Machine-learning estimates, not calculations

ML-estimated r²SCAN+rVV10 predicts that the NbAs(101)/Nb4AlC3(0001) interface has a work of separation of 3.72 J/m².
ML-estimated r²SCAN+rVV10 predicts that the WC(10-10)/PbSe(111) interface (remark: this method failed a lab check: work of separation) has a work of separation of 0.98 J/m².
ML-estimated r²SCAN+rVV10 predicts that the DyH2(111)/SrAg5(10-10) interface has a work of separation of 1.55 J/m².
ML-estimated r²SCAN+rVV10 gives the V2AlC(0001)/Hf5Te4(110) interface a work of separation of 2.66 J/m².
ML-estimated r²SCAN+rVV10 gives the AlInN2(100) [wurtzite (11-20)]/InGaN2(100) [wurtzite (11-20)] interface a work of separation of 4.11 J/m².
ML-estimated r²SCAN+rVV10 predicts that Pnnm PtGe2(110) on P63/mmc Mo2GaC(0001) has a work of separation of 3.68 J/m².
ML-estimated r²SCAN+rVV10 gives the Gd2BiO2(101)/Ti(10-11) interface a work of separation of 2.81 J/m².
ML-estimated r²SCAN+rVV10 gives P-421m BaSe3(100) on R-3m GaGeTe(0001) a work of separation of 0.29 J/m².
ML-estimated r²SCAN+rVV10 predicts that the BaI2(100)/KBr(100) interface has a work of separation of 0.18 J/m².
ML-estimated r²SCAN+rVV10 gives the Ta2B(211)/Ir(111) interface a work of separation of 5.95 J/m².
ML-estimated r²SCAN+rVV10 gives the Ni3Sn4(001)/CaZn2As2(0001) interface (remark: this method failed a lab check: work of separation) a work of separation of 1.06 J/m².
ML-estimated r²SCAN+rVV10 gives the BaMoO3(110)/LaSeF(10-12) interface (remark: this method failed a lab check: work of separation) a work of separation of 1.63 J/m².
ML-estimated r²SCAN+rVV10 gives P-3m1 Co2AlSi2(11-20) on Fm-3m YSb(100) a work of separation of 1.82 J/m².
ML-estimated r²SCAN+rVV10 predicts that Cmcm ScGe(010) on Pnma Sb2S3(101) (remark: this method failed a lab check: work of separation) has a work of separation of 1.42 J/m².
ML-estimated r²SCAN+rVV10 predicts that C2/m Ga2O3(100) on P4/nmm LaOBr(001) has a work of separation of 0.3 J/m².
ML-estimated r²SCAN+rVV10 predicts that Rh(001) on C(110) (diamond structure) (remark: this method failed its lab check) has a work of separation of 5.17 J/m².